Surrogate-model predictions

{"compound": "monoclinic HfO2", "space_group": "P21/c", "system": "Al on Hf's site next to interstitial N", "method": "surrogate HSE", "remark": "shallow levels aren't counted", "trap depth E_c − E_t (4+/2+) [eV]": 5.26}
{"compound": "3C-SiC", "space_group": "F-43m", "system": "(P_Si–Bi_C) defect complex", "method": "estimated HSE", "binding energy of the complex (> 0 is attractive) for (Bi_C-P_Si)^0 formed from Bi_C^0 + P_Si^1+ + e⁻ [eV]": 0.8}
{"compound": "alpha-Al2O3", "space_group": "R-3c", "system": "(Nb_Al–N_O) defect complex", "method": "estimated HSE", "binding energy of the complex (> 0 is attractive) for (N_O-Nb_Al)^3+ formed from N_O^1+ + Nb_Al^2+ [eV]": -0.45}
{"compound": "ordered Hf0.5Zr0.5O2", "space_group": "Pc", "system": "(Li_i–Mn_Zr) defect complex, an ordered alloy", "method": "ML-estimated HSE", "binding energy of the complex (> 0 is attractive) for (Mn_Zr-Li_i)^2- formed from Mn_Zr^3- + Li_i^1+ [eV]": 1.26}
{"compound": "diamond cubic Si", "system": "(N_i–Au_Si) defect complex", "method": "ML-HSE", "binding energy of the complex (> 0 is attractive) for n-type limit, E_F = E_c [eV]": 1.13}
{"compound": "monoclinic ZrO2", "system": "(N_O–Ba_Zr) defect complex", "method": "ML-HSE", "remark": "shallow levels aren't counted", "trap level E_t − E_v (2+/0) [eV]": 2.04}
{"compound": "low quartz (SiO2)", "system": "(Na_i–Li_i) defect complex", "method": "surrogate HSE", "remark": "shallow levels aren't counted", "trap level E_t − E_v (2+/0) [eV]": 5.12}